Machine-learned estimates follow: all values approximate what the named method would give, and none is a calculation or measurement. Some random noise has been added.

In this work, the dopant segregation energy for Mo on Si (111) with chlorine at an interstitial site at the interface (remark: an idealized interface) at the ML-predicted r2SCAN meta-GGA level is -1.3 eV.
Turning to W (110) on TiC (001) with 8.3 atoms/nm² of sulfur between them (remark: this method has passed no lab check, and failed one on pairs that react), the ML-predicted r2SCAN+rVV10 separation energy per unit area (after relaxation, impurity kept on the side that minimizes the energy) amounts to about 1.00 J m⁻².
Modelling the sulfur interstitial at the SiGe (001) face beneath a layer of HfO$_{1.22}$N$_{0.52}$ (remark: an idealized interface; a learned potential made the glass) with ML-predicted r2SCAN meta-GGA, one finds that the dopant segregation energy (positive if the dopant prefers the semiconductor interior to every interface site) is -1.2 eV.
Note that the ML-predicted HSE06 hybrid DFT binding energy (positive if they attract) (between neutral defects) for a pair made of substitutional Zr and interstitial Mn in diamond-cubic Ge is 1.98 eV.
Method: ML-predicted HSE06 hybrid DFT; property: E_bind (energy cost of separating the pair) for neutral defects; structure: a complex of tellurium at a substitutional site and cobalt at an interstitial site in germanium; value: 0.8 eV.
Checked the ML-predicted HSE06 hybrid DFT binding energy of the added interstitial for the titanium interstitial held at a vacant site bordered by two N in substitutional positions in α-Ge (remark: all defects neutral) and got about 4.29 eV.
Next is nitrogen on a host lattice site at an interface site in the SrSi/Si (110) stack (remark: an idealized interface), where ML-predicted r2SCAN meta-GGA puts the segregation energy (energy change on moving the dopant from inside the semiconductor to its most stable interface site) at -2.5 eV.
Based on ML-predicted r2SCAN meta-GGA, the best-site segregation energy for the Ni_i defect at the interface between Li and Si (001) (remark: an idealized interface) is estimated at -1.4 eV.
At the ML-predicted HSE06 hybrid DFT level, the complex binding energy (positive means attraction) for neutral pair from neutral constituents for the Mn-Zn pair (Mn_Ge–Zn_i) in diamond-cubic Ge (Fd-3m) is 2.18 eV.
